Read every value below as a machine-learned estimate of what the stated method would give, not as a calculation or measurement. Some random noise has been added.

What does ML-HSE06 hybrid DFT give for the binding energy Eb (neutral pair from neutral constituents, energy released on pairing) of the bromine–chromium complex (Br_Se–Cr_i) in cubic zinc selenide? about 0.38 eV.
The short answer is that the ML-HSE06 hybrid DFT E_bind (neutral pair from neutral constituents, energy cost of separating the pair) for La on W's site next to interstitial Na in 2H-WS2 (P63/mmc) is 1.2 eV.
The pair binding energy (positive if bound) for neutral defects obtained with ML-HSE06 hybrid DFT for the (Ti_Hf + C_i) complex in HfSiO4 (hafnium(IV) silicate) (I41/amd) is about 1.5 eV.
Here the pair binding energy for neutral defects (positive means attraction) for the complex formed by antimony replacing silicon and copper replacing zirconium in zircon-type ZrSiO4 is given by ML-HSE06 hybrid DFT as 5.1 eV.
For the binding energy for neutral defects (> 0 is attractive) for the Ta-Mn pair (Ta(i)–Mn(i)) in zinc-blende ZnSe (F-43m), the ML-HSE06 hybrid DFT value is 2.56 eV.
With ML-HSE06 hybrid DFT, the Eb (neutral defects, energy cost of separating the pair) for C on O's site next to interstitial Co in theta-Al2O3 (C2/m) is 4.7 eV.
With ML-HSE06 hybrid DFT, the pair dissociation energy (energy needed to split the neutral pair into isolated neutral defects) for an adsorbed Ti atom and the F-on-S substitution side by side in 1L MoS2 is about 3.7 eV.
For the Co_Te substitutional defect and F occupying one Mo site on neighbouring sites in 1L MoTe2, the binding energy (drop in energy from two distant neutral defects to one neutral pair) expected from ML-HSE06 hybrid DFT is 3.2 eV.
If ML-HSE06 hybrid DFT is used for the (Hf_{i} + Zn_{i}) complex in cubic ZnTe, the resulting Eb for neutral pair from neutral constituents (positive if bound) is about 0.71 eV.
In the ML-HSE06 hybrid DFT description of N_S-N_i in zincblende ZnS, the Eb (isolated defects minus complex) for neutral pair from neutral constituents is 2.7 eV.
The ML-HSE06 hybrid DFT data give the pairing energy (neutral defects, positive means attraction) for interstitial Na adjacent to a C substitutional on N in β-Si3N4 as about 3.9 eV.
